Output of a DFT surrogate for known or invented materials (not first-principles results)

[ML-r²SCAN] Au2AlO3N (space group I4mm): static relative permittivity = 8
[ML-r²SCAN] Y12Zn8Co2B10Rh (space group P4mm): ωp = 2.4 eV
[ML-r²SCAN+rVV10 with HSE06 band edges] AlGaAs2(112) [zincblende (110)] on top of barium hydride chloride (001): valence band offset ΔEv (positive if lower in the substrate) = 1.5 eV
[ML-HSE] SrTiV3SnO12 (space group P-1), point defect Cl_{O} (remark: further charges may be stable): donor level (+/0) above Ev = 0.8 eV
[ML-r²SCAN0] LiYZrBeF10 (space group P4212): static relative permittivity = 6.5
[ML-r²SCAN with HSE06 band edges] RbTa3O6(SeO3)2 (space group P-3m1), point defect Cu_{i}, in the growth that favours it most (remark: further charges may be stable): E_form (EF at midgap) = 0.2 eV
[ML-r²SCAN] Mg4V10Re3 (space group Cm): formation enthalpy = 0.0 eV/atom
[ML-r²SCAN on a learned potential's paths] Sc17Zn3Co17Ge (space group I-4m2), Co vacancy diffusion, path: the easiest: migration energy = 1.6 eV
[ML-r²SCAN+rVV10 with HSE06 band edges] osmium(0001) coating on yttrium phosphate (100): φBn = 3.9 eV
[ML-HSE] CaLaScO4 (space group P-1): predicted band gap = 5.2 eV
[ML-r²SCAN+rVV10 with HSE06 band edges] hafnium disulfide (space group P-3m1), point defect Al_{Hf}, in the growth that favours it most (remark: further charges may be stable): E_form (EF at midgap) = 0.8 eV
[ML-TASK] GeSbO5 (space group P-1): predicted band gap = 2.5 eV